Machine-learning estimates (not calculations):

[ML-DFT-HSE06] Mg4Sc4Ga4Ge3O22 (P-1): clamped-ion dielectric permittivity ε(∞) = 3.44
[ML-DFT-HSE06] Sr3InFeSe3S3O18 (C2/m): clamped-ion dielectric permittivity ε(∞) = 3.00
[ML-DFT-r2SCAN] HfTaO3N (P21): high-frequency dielectric constant ε∞ (r2SCAN) = 6.09
[ML-DFT-HSE06] Tl2AgF4 (P63mc): clamped-ion dielectric permittivity ε(∞) = 3.59
[ML-DFT-HSE06] CaGa2O(BO3)2 (R32): clamped-ion dielectric permittivity ε(∞) = 2.50
[ML-r2SCAN and r2SCAN+rVV10] silver astatide (P63mc): clamped-ion dielectric permittivity ε(∞) = 6.12
[ML-DFT-r2SCAN] Os4ZnAl6Si (C2): high-frequency dielectric constant ε∞ (r2SCAN) = 18.9
[ML-DFT-r2SCAN] AuRhS2 (R-3m): clamped-ion dielectric permittivity ε(∞) = 12.2
[ML-HSEsol] Ba7SrP4Au4 (Fm-3m): clamped-ion dielectric permittivity ε(∞) = 11.2
[ML-r2SCANh] Bi2OTeS (P4/nmm): clamped-ion dielectric permittivity ε(∞) = 17.1
[ML-r2SCAN and r2SCAN+rVV10] Li3SrGaSe4 (Pnma): clamped-ion dielectric permittivity ε(∞) = 4.92
[ML-DFT-r2SCAN] Ca2Ce2Zr9Ti6O35 (P-1): clamped-ion dielectric permittivity ε(∞) = 5.18
[ML-DFT-r2SCAN] CaCuAsS3 (Pmn21): high-frequency dielectric constant ε∞ (r2SCAN) = 7.21
[ML-DFT-r2SCAN] Li6Po2O7 (P-1): high-frequency dielectric constant ε∞ (r2SCAN) = 3.75
[ML-DFT-HSE06] KTi2Br5Cl2 (R3): clamped-ion dielectric permittivity ε(∞) = 3.48
[ML-r2SCAN and r2SCAN+rVV10] Al(SeH)Se (Pca21): clamped-ion dielectric permittivity ε(∞) = 4.58
[ML-DFT-r2SCAN] PmNb2AlO6 (C2/m): high-frequency dielectric constant ε∞ (r2SCAN) = 6.82
[ML-DFT-r2SCAN] Na3LuY2(P2S6)3 (P-1): high-frequency dielectric constant ε∞ (r2SCAN) = 4.75
[ML-r2SCAN and r2SCAN+rVV10] Li8AlGa7Cl32 (Pmc21): clamped-ion dielectric permittivity ε(∞) = 2.69
[ML-r2SCAN and HSE06] LiLa2BiO6 (Cmc21): clamped-ion dielectric permittivity ε(∞) = 4.07
[ML-DFT-HSE06] Ba9BiV5O24 (Cm): clamped-ion dielectric permittivity ε(∞) = 3.42
[ML-DFT-r2SCAN] LiYAuAl (F-43m): high-frequency dielectric constant ε∞ (r2SCAN) = 21.2
[ML-DFT-r2SCAN] MgBaO2 (R-3m): clamped-ion dielectric permittivity ε(∞) = 3.79
[ML-DFT-r2SCAN] C2H5N3OS (P21/c): clamped-ion dielectric permittivity ε(∞) = 2.88